Q: What does ML-r2SCAN give for Hf4PdN2 (Cmcm)?
A: The rms Fermi velocity ⟨v_F²⟩^(1/2) is 4.1 ×10⁵ m/s.

Q: What does ML-r2SCAN give for ordered RuGe0.5Si0.5 (#123)?
A: The rms Fermi velocity ⟨v_F²⟩^(1/2) is 10 ×10⁵ m/s.

Q: What does ML-r2SCAN give for K4UPu3Nb8 (#166)?
A: The rms Fermi velocity ⟨v_F²⟩^(1/2) is 1.6 ×10⁵ m/s.

Q: What does ML-r2SCAN give for HfZn3Hg3Te2 (#2)?
A: The rms Fermi velocity ⟨v_F²⟩^(1/2) is 5.8 ×10⁵ m/s.

Task: estimate the ML-r2SCAN result for La2Pt4Al3Si (#134).
Answer: rms Fermi velocity ⟨v_F²⟩^(1/2) 4.7 ×10⁵ m/s

Task: estimate the ML-r2SCAN result for Sc2CrC3 (#166).
Answer: rms Fermi velocity ⟨v_F²⟩^(1/2) 3.2 ×10⁵ m/s

Q: What does ML-r2SCAN give for ZrIrRhCu (#47)?
A: The rms Fermi velocity ⟨v_F²⟩^(1/2) is 3.6 ×10⁵ m/s.

Q: What does ML-r2SCAN give for Na4LaTaTlZn6 (#160)?
A: The rms Fermi velocity ⟨v_F²⟩^(1/2) is 3.9 ×10⁵ m/s.

Q: What does ML-r2SCAN give for Sm2Cu5MoPd10Pt2 (C2)?
A: The rms Fermi velocity ⟨v_F²⟩^(1/2) is 3.3 ×10⁵ m/s.

Q: What does ML-r2SCAN+rVV10 give for CaMgSn2As4 (#38)?
A: The rms Fermi velocity ⟨v_F²⟩^(1/2) is 4.0 ×10⁵ m/s.

Task: estimate the ML-r2SCAN result for Sc3Zn2 (#140).
Answer: rms Fermi velocity ⟨v_F²⟩^(1/2) 2.2 ×10⁵ m/s

Q: What does ML-r2SCAN give for CeIn2 (#227)?
A: The rms Fermi velocity ⟨v_F²⟩^(1/2) is 4.1 ×10⁵ m/s.

Q: What does ML-r2SCAN give for Ti8Co2Mg (#12)?
A: The rms Fermi velocity ⟨v_F²⟩^(1/2) is 1.6 ×10⁵ m/s.

Task: estimate the ML-r2SCAN result for YTa2Ti2B10Ru2 (P6/mmm).
Answer: rms Fermi velocity ⟨v_F²⟩^(1/2) 4.5 ×10⁵ m/s

Q: What does ML-r2SCAN give for Mg4RhFeSn2 (P-6m2)?
A: The rms Fermi velocity ⟨v_F²⟩^(1/2) is 4.2 ×10⁵ m/s.

Task: estimate the ML-r2SCAN result for NbMgPd6 (#123).
Answer: rms Fermi velocity ⟨v_F²⟩^(1/2) 4.3 ×10⁵ m/s